compound; symmetry; case; theory; remark; result
Ba10Th3Ti3Si2O26; C2/m; -; ML-r²SCAN; -; ΔH_f -3.42 eV atom⁻¹
amorphous Te0.55Se0.27As0.18; -; -; an ML model of a learned potential; -; mass per unit volume 5.21 g/cm³
Ta2Ru; I-43m; ruthenium–tantalum anti-site defect pair, charge: 0; ML-r²SCAN; -; energy required to interchange two atoms on nearby lattice sites 1.40 eV
Y3ScC2S2; P3m1; -; ML-r²SCAN; -; bulk modulus 114 GPa
ordered Mg0.5Zn0.5Se; Pmn21; substitutional Mn on the Mg site, at the defect's most favorable μ limit; ML-r2SCAN+rVV10 with HSE06 band edges; further charges may be stable; formation energy for E_F in the middle of the band gap -0.13 eV
interface of Zn0.4375Cd0.5625Se with GaSb (substrate: InAs(001)); -; -; ML-HSE06 + spin-orbit coupling; this method failed a lab check; conduction-band offset (GaSb minus Zn0.4375Cd0.5625Se) 0.50 eV
C14H12Ga2O5; P-1; -; ML-r2SCAN+rVV10; -; m_e* 7.1 m_0
(103)-oriented Ti2Ni surface; I4/mmm; -; ML-r²SCAN; -; electron work function 4.13 eV
amorphous Te47Bi37Mg16 oxide; -; -; ML-r2SCAN+rVV10; a learned potential made the glass; density (d) 6.58 g/cm³
AgNpF7; P21/c; silver–neptunium anti-site defect pair, charge: 0; ML-r2SCAN+rVV10; -; energy required to interchange two atoms on nearby lattice sites 2.90 eV
Ba3Sr2AgAs8O26; P-1; -; ML-PBE0; -; high-frequency dielectric constant 2.95
Sc5TiN4; P212121; -; ML-r²SCAN; -; plasma energy ħω_p (r2SCAN) 2.04 eV
RuAl (110)–Ta-terminated TaB2 (0001) interface; -; -; ML-r2SCAN+rVV10; this method failed a lab check; W_sep 5.38 J/m2
amorphous B0.32Ni0.31Zn0.23Zr0.14; -; -; ML-r²SCAN; a learned potential made the glass; density (d) 7.22 g/cm³
Mg12NiPd2Se3; P3121; -; ML-r²SCAN; -; rigidity modulus 25.7 GPa
K2SnNi(NO2)6; Fm-3; -; ML-r2SCAN+U and HSE06; -; static dielectric constant κ 6.9
Sc2Ir2Cr3Ga; Cmm2; -; ML-r²SCAN; -; plasma frequency 1.94 eV
In0.6Zn0.4O1.3/GaP interface; -; -; ML-r2SCAN with hybrid band edges; "a learned potential made the glass; this method failed a lab check"; conduction band discontinuity (In0.6Zn0.4O1.3 relative to GaP) -1.65 eV
amorphous Sn0.81Zn0.1Te0.09Ox; -; -; ML-r2SCAN with HSE06's shift; "a learned potential made the glass; this method failed a lab check"; predicted Tauc band gap 2.34 eV
ReRuOsB6; Pmn21; -; ML-r²SCAN; -; rigidity modulus 235 GPa
Na2ZrSb2S6; C2/m; -; ML-r2SCAN+rVV10; -; m_e* 1.25 m_0
Li4CaBi2; P-1; -; ML-r²SCAN; -; ΔH_f -0.75 eV atom⁻¹
C in Al at 650 K; -; -; ML-r²SCAN; -; Gibbs free energy of grain boundary segregation -0.47 eV
Cr3Zr4S8; P3m1; -; ML-r²SCAN; -; ΔH_f -1.45 eV atom⁻¹
Sr8La4Al6Ge3; P4/nmm; -; ML-r²SCAN; -; plasma frequency 1.41 eV
niobium metal; -; dilute Mn impurity; ML-r²SCAN; -; heat of solution with respect to the pure elemental solute 0.19 eV
Ba4YMn4Ga3Br7Cl21; C2/c; -; ML-HSE06; -; high-frequency dielectric constant 3.13
MgAs2Se4; R-3m; -; ML-r2SCAN+rVV10; -; m_e* 0.206 m_0
ScNb2O6; P21/c; -; ML-r2SCAN+rVV10; -; ΔH_f -3.19 eV atom⁻¹
Ge3Si2O(AsO4)6; C2; -; ML-r²SCAN; -; hole eff. mass 9.3 m_0
Al2Zn2Bi3N4O12; P-421m; at T = 300 K; ML-r²SCAN; -; isotopically pure lattice thermal conductivity 2.27 W/mK
amorphous Ti72Mg24Ta4 oxide; -; -; ML-r²SCAN; a learned potential made the glass; static relative permittivity 25.5